Surrogate-model predictions

Compound, Theory, Remark, W_sep [J m-2]
Mg-terminated MgB2 (0001) (aluminium diboride structure) with a W (110) overlayer, ML-predicted r2SCAN+rVV10, "this method has passed no lab check, and failed one on pairs that react", 3.17
Im-3m W(110) on R-3 Pd20Te7(11-20), ML-predicted r2SCAN+rVV10, -, 4.09
Co2FeAl (110) grown on Ir2P (100), ML-predicted r2SCAN+rVV10, -, 5.28
P42/mnm MoO2(100) on R-3c Ti2O3(01-12), ML-predicted r2SCAN+rVV10, -, 2.68
CuPd(110) on Nb2O5(110) (B-type pentoxide structure), ML-predicted r2SCAN+rVV10, this method failed a lab check: a work of adhesion's change between two substrates, 1.13
AgScO2 (01-12) grown on MgBr2 (0001), ML-predicted r2SCAN+rVV10, -, 0.33
GaSb (110) grown on zinc-blende BN (110), ML-predicted r2SCAN+rVV10, -, 0.31
Pm-3n Mo3Ge(100) on F-43m BeS(100), ML-predicted r2SCAN+rVV10, this method failed a lab check: work of separation, 2.44
YSe (100) grown on SrGa4 (112), ML-predicted r2SCAN+rVV10, -, 1.02
YGe (111) grown on Cu2ZnSiS4 (010), ML-predicted r2SCAN+rVV10, this method failed a lab check: work of separation, 0.88
ThNi2 (10-10) grown on Be (10-11), ML-predicted r2SCAN+rVV10, -, 4.31
Nb2O5 (110) (B-type pentoxide structure) with an AgMg (110) overlayer, ML-predicted r2SCAN+rVV10, this method failed a lab check: a work of adhesion's change between two substrates, 1.45
Pm-3m CoGa(110) on Pm-3m YPd3(111), ML-predicted r2SCAN+rVV10, -, 3.05
C (001) (diamond structure) with an AgMg (110) overlayer, ML-predicted r2SCAN+rVV10, this method failed its lab check, 1.96
CaCl2 (010) grown on GaSb (110), ML-predicted r2SCAN+rVV10, -, 0.67
TlAgTe (001) grown on MgTiO3 (0001), ML-predicted r2SCAN+rVV10, -, 0.62